# Predictions of a model fitted to DFT for materials that may not exist (not first-principles results)

gallium selenide Ga7Se10 (#155)
functional: ML-r2SCAN
effective mass of electrons: 0.6 mₑ